Estimated by a model fitted to DFT

4H-SiC, chlorine at a carbon site paired with interstitial nitrogen; estimated HSE06; binding energy for all-neutral constituents 2.24 eV
cubic Y2O3 (Ia-3), complex of an extra Cu atom between lattice sites and the Fe_Y substitutional defect at nearest-neighbour separation; estimated HSE06 (remark: shallow levels aren't counted); transition level below conduction band (+1/0) 2.92 eV
silicon, Pd on Si's site next to interstitial Li; ML-HSE06 (remark: shallow levels aren't counted); charge transition level (+1/0) below the conduction band minimum 0.65 eV
hexagonal La2O3 (P-3m1), S on O's site next to interstitial Mn; estimated HSE06; energy lowering upon pairing, S_O(0) + Mn_i(+3) → S_O–Mn_i(+3) 0.65 eV
bixbyite In2O3, P substituting for O paired with Sr at an In site; ML-estimated HSE06 (remark: shallow levels aren't counted); energy of the +2/0 transition above the valence band top 2.24 eV
monoclinic ZrO2 (P21/c), Ga_O-Cu_i pair; estimated HSE06 (remark: shallow levels aren't counted); ε(+1/0) above the valence band maximum 2.96 eV
Hf0.5Zr0.5O2 in hafnia's polar orthorhombic form, with Hf and Zr in alternate (001) planes, germanium in place of one hafnium atom beside a gallium atom occupying a hafnium site; ML-estimated HSE06 (remark: shallow levels aren't counted); +1/0 thermodynamic level below the CBM 4.88 eV
α-quartz SiO2, nearest-neighbour pair of Zr on the Si sublattice and O on the Si sublattice; ML-estimated HSE06 (remark: shallow levels aren't counted); transition level above valence band (+2/+1) 0.56 eV
zinc-blende GaP, Al-on-Ga substitution adjacent to the Mg-on-Ga substitution; estimated HSE06; neutral-state association energy 0.01 eV
β-Ga2O3, one F atom in an interstitial position next to a single Ga vacancy; ML-HSE06; pair binding energy (v_Ga(-3) + F_i(-1) → v_Ga–F_i(-4)) -0.46 eV
monoclinic HfO2, N_O-N_O complex; surrogate HSE06; pair binding energy (N_O(-1) + N_O(-1) → N_O–N_O(-2)) -0.29 eV
zinc-blende ZnTe, N interstitial in the -3 charge state; ML-r2SCAN; migration barrier 1.32 eV